Estimated by a model fitted to DFT

Within surrogate r2SCAN+rVV10, Im-3m Ta(100) on I4/mcm CoSn2(100) is found to have a W<sub>sep</sub> of 2.92 J m⁻².
Within surrogate r2SCAN+rVV10, CuAl<sub>2</sub>(110) (I4/mcm) deposited on Pb(111) (Fm-3m) is found to have a W<sub>sep</sub> of 1.37 J m⁻².
Within surrogate r2SCAN+rVV10, NiS(10-11) (R3m) deposited on Ag(100) (Fm-3m) is found to have a W<sub>sep</sub> of 1.46 J m⁻².
Within surrogate r2SCAN+rVV10, P63/mmc TaS2(0001) on P-3m1 TiSe2(0001) is found to have a W<sub>sep</sub> of 0.32 J m⁻².
P-3m1 Co2AlSi2(01-11) on C2/c Nb2O5(100) was studied in surrogate r2SCAN+rVV10 (remark: this method failed a lab check: work of separation), where its W<sub>sep</sub> equals 1.32 J m⁻².
Within surrogate r2SCAN+rVV10, RuO<sub>2</sub>(100) (P4<sub>2</sub>/mnm) deposited on FeSe<sub>2</sub>(001) (Pnnm) (remark: this method failed a lab check: work of separation) is found to have a W<sub>sep</sub> of 1.21 J m⁻².
Within surrogate r2SCAN+rVV10, CuAu(110) (P4/mmm) deposited on Lu(0001) (P6<sub>3</sub>/mmc) is found to have a W<sub>sep</sub> of 3.63 J m⁻².
Within surrogate r2SCAN+rVV10, HfRu(100) (Pm-3m) deposited on Li(111) (Im-3m) is found to have a W<sub>sep</sub> of 2.71 J m⁻².
Within surrogate r2SCAN+rVV10, Ti<sub>3</sub>AlC<sub>2</sub>(0001) (P6<sub>3</sub>/mmc) deposited on Ru<sub>5</sub>Si<sub>3</sub>(010) (Pbam) is found to have a W<sub>sep</sub> of 5.1 J m⁻².
LaBi(100) (Fm-3m) deposited on In(101) (I4/mmm) was studied in surrogate r2SCAN+rVV10, where its W<sub>sep</sub> equals 0.9 J m⁻².
Within surrogate r2SCAN+rVV10, Pnma Nb2C(100) on I4/mmm Ca4As2O(001) (remark: this method failed a lab check: work of separation) is found to have a W<sub>sep</sub> of 1.58 J m⁻².
Within surrogate r2SCAN+rVV10, LuRh<sub>2</sub>(110) (Fd-3m) deposited on C(100) (Fd-3m) (remark: this method failed a lab check: work of separation) is found to have a W<sub>sep</sub> of 3.92 J m⁻².
Within surrogate r2SCAN+rVV10, YbHg(110) (Pm-3m) deposited on TaN(100) (Fm-3m) is found to have a W<sub>sep</sub> of 1.83 J m⁻².
Within surrogate r2SCAN+rVV10, LaTe(100) (Fm-3m) deposited on Si(110) (Fd-3m) (remark: this method failed a lab check: work of separation) is found to have a W<sub>sep</sub> of 1.68 J m⁻².
ZrS<sub>2</sub>(0001) (P-3m1) deposited on K<sub>2</sub>S(111) (Fm-3m) was studied in surrogate r2SCAN+rVV10, where its W<sub>sep</sub> equals 0.27 J m⁻².
AgYTe<sub>2</sub>(001) (P-42<sub>1</sub>m) deposited on Ba<sub>2</sub>ZnBi<sub>2</sub>(010) (Ibam) was studied in surrogate r2SCAN+rVV10, where its W<sub>sep</sub> equals 0.67 J m⁻².